Formula  Symmetry  System  Functional  Formation enthalpy [eV]
ThBeCu2S4  I-42m  neutral Be vacancy, Be-rich  ML-r²SCAN  1.93
Sn2InPtBa  P4/nmm  neutral In vacancy, In-rich  ML-r²SCAN  1.19
KB4CN3  P-62m  neutral N vacancy, N-rich  ML-r²SCAN  7.31
Sr6As2N  P21/c  neutral N vacancy, N-rich  ML-r²SCAN  2.37
ZnBeO2  Pna21  neutral Zn vacancy, Zn-rich  ML-r2SCAN+rVV10  6.39
ZnCdMgO3  Pm  neutral O vacancy, O-rich  ML-r²SCAN  3.56
W16Mo15Al  Immm  neutral Mo vacancy, Mo-rich  ML-r²SCAN  2.77
Rh4Mn  I4/m  neutral Mn vacancy, Mn-rich  ML-r²SCAN  2.83
V5Y8  P21/c  neutral vanadium vacancy, V-rich  ML-r²SCAN  0.98
Eu2ZnVO2S2  P3m1  neutral O vacancy, O-rich  ML-r²SCAN  5.75
CePt2Al3  P6/mmm  neutral Al vacancy, Al-rich  ML-r²SCAN  2.22
Ra6GeO8  Fm-3m  neutral O vacancy, O-rich  ML-r²SCAN  4.14
Y4SiN3  P63/mmc  neutral Y vacancy, Y-rich  ML-r²SCAN  3.78
MnCo3As4  Pm  neutral Co vacancy, Co-rich  ML-r²SCAN  0.45
TmRuGe  I4/mmm  neutral Ru vacancy, Ru-rich  ML-r²SCAN  1.35
Cu4Nd2Ge2Se5  I41/amd  neutral Se vacancy, Se-rich  ML-r²SCAN  2.59
Ge3SiTe5  C2/c  neutral Ge vacancy, Ge-rich  ML-r2SCAN+rVV10  0.33
Rb2HfAl  Fm-3m  neutral Rb vacancy, Rb-rich  ML-r²SCAN  0.32
NbZr7O16  P1  neutral Zr vacancy, Zr-rich  ML-r²SCAN  4.13
FrScGeSe3  P21/m  neutral Ge vacancy, Ge-rich  ML-r2SCAN+rVV10  1.47
Co3B  Pnma  neutral B vacancy, B-rich  ML-r²SCAN  1.27
C2Zr2N3  C2/m  neutral N vacancy, N-rich  ML-r²SCAN  2.66
Sc2Se3  C2/c  neutral Se vacancy, Se-rich  ML-r2SCAN+rVV10  3.86
Nb2BaO6  P21/c  neutral Nb vacancy, Nb-rich  ML-r²SCAN  13.86
PtBa2O4  Pbam  neutral O vacancy, O-rich  ML-r2SCAN+rVV10  2.51
Hf4NaS8  R-3m  neutral S vacancy, S-rich  ML-r²SCAN  4.18
Y2SiO  R-3m  neutral O vacancy, O-rich  ML-r2SCAN+rVV10  6.56
MnCu6Ce4S10  P-1  neutral S vacancy, S-rich  ML-r²SCAN  3.05
Co5In3O12  Ia-3d  neutral O vacancy, O-rich  ML-r²SCAN  3.37
AuBa2O3  Immm  neutral O vacancy, O-rich  ML-r2SCAN+rVV10  1.99
VW2B2  P4/mbm  neutral B vacancy, B-rich  ML-r²SCAN  1.68
Ni6Mg5Ge  Immm  neutral Ge vacancy, Ge-rich  ML-r²SCAN  2.50